crystal & space group & theory & estimated E$_{gap}$ [eV] \\
\hline
Ba$_{4}$Pb$_{2}$Ca$_{4}$B$_{14}$O$_{31}$ & P1, #1 & ML-HSE06 & 5.34 \\
Mg$_{3}$ZnTe$_{4}$ & P$\bar{4}$3m, #215 & ML-HSE06 & 2.80 \\
TiOI$_{2}$ & Imm2, #44 & ML-HSE06+D3 & 1.33 \\
triclinic CuSeSO6F2 & No. 2 & ML-HSE06 & 3.98 \\